# Values estimated by a neural network for materials that may not exist (not simulated directly)

When the (100) surface plane of GeO<sub>2</sub> (#33) (from the bulk band edges) is calculated with ML-HSE, the ionization potential is 10.02 eV.

We ran ML-r²SCAN on Cu13Si2 (P-1) and found that its shear modulus is 51 GPa.

We ran ML-r2SCAN+rVV10 on the (11-21) surface of SbAs (P63mc) and found that its surface energy is 0.39 J/m².

We ran ML-r2SCAN+rVV10 with HSE06 band edges on a film of TiO<sub>2</sub> (110) [P4<sub>2</sub>/mnm] on CuGaSe<sub>2</sub> (103) and found that its valence offset (film less substrate) is -2.55 eV.

We ran ML-r2SCAN+rVV10 on Tl (0001) bonded to V<sub>2</sub>O<sub>5</sub> (001) (shcherbinaite structure) (remark: this method failed a lab check) and found that its work of separation is 0.81 J/m².

We ran ML-r²SCAN on PaGa2Al8 (C2/m) and found that its plasma frequency is 5.06 eV.

We ran ML-r2SCAN and HSE06 on NiPSe (#60) and found that its electronic permittivity is 11.4.

We ran ML-HSE on Ca<sub>6</sub>Mn<sub>3</sub>MoBr<sub>20</sub> (#12) and found that its electronic permittivity is 3.26.

We ran ML-r2SCAN+rVV10 on Ag2CdSiTe3Se (Cm) and found that its hole mass is 0.53 m_e.

When F on S's site in Cu2CdSiSeS3 (Cm) is calculated with ML-HSE (remark: further charges may be stable), the transition level above valence band (0/-1) is 1.93 eV.

We ran ML-r²SCAN on LiBaInO<sub>3</sub> (#11) (remark: without LO-TO splitting) and found that its highest zone-center phonon frequency is 602 cm⁻¹.

We ran ML-r2SCAN+rVV10 on the (100) surface plane of Sc<sub>4</sub>N<sub>2</sub>Se<sub>3</sub> (#15) and found that its surface energy is 0.77 J/m².